Surrogate-model predictions

formula  theory  remark  work of separation W_sep [J/m^2]
V3Si (100) on a FeRh (110) substrate  estimated r2SCAN+rVV10  -  4.13
Ni2Ge (001) on a Ba4As2O (001) substrate  estimated r2SCAN+rVV10  this method failed a lab check: work of separation  1.74